Approximate values: calculated results with some random noise added.

The binding energy of the complex (neutral defects, positive means attraction) that approximate HSE06 hybrid DFT assigns to a fluorine atom occupying a sulfur lattice site complexed with a titanium atom occupying a molybdenum lattice site in molybdenite (MoS₂) (P6₃/mmc, #194) is 1.11 eV.
[approximate HSE06 hybrid DFT] The binding energy of the complex (neutral defects, positive means attraction) for F on O's site next to In on Hf's site in monoclinic HfO2 (P21/c) is about 5.75 eV.
The approximate HSE06 hybrid DFT result for the binding energy of the complex (neutral defects, positive means attraction) of a carbon atom occupying a gallium lattice site complexed with an indium atom occupying a gallium lattice site in wurtzite GaN is 0.26 eV.
If you need the binding energy of the complex (neutral defects, positive means attraction) for a sodium atom occupying a tin lattice site complexed with a sodium atom occupying a tin lattice site in tetragonal SnO, approximate HSE06 hybrid DFT gives -0.03 eV.
In the case of W on Hf's site next to interstitial O in HfZrO4 (Pc, an ordered alloy), the binding energy of the complex (neutral defects, positive means attraction) from approximate HSE06 hybrid DFT is 2.90 eV.
This section concerns a silicon atom occupying a gallium lattice site complexed with a tin atom occupying an indium lattice site in CuAu-I ordered GaInAs₂ (ordered mixed crystal), whose binding energy of the complex (neutral defects, positive means attraction) in approximate HSE06 hybrid DFT is about -0.4 eV.
For the binding energy of the complex (neutral defects, positive means attraction) of S on N's site next to a vacancy of Al in wurtzite AlN (P63mc) (remark: S_N–v_Al can rearrange into a lower defect; v_Al can rearrange into a lower defect), approximate HSE06 hybrid DFT yields 5.59 eV.
The approximate HSE06 hybrid DFT binding energy of the complex (neutral defects, positive means attraction) for Ge on Si's site next to interstitial Na in diamond cubic Si (Fd-3m) is -0.2 eV.
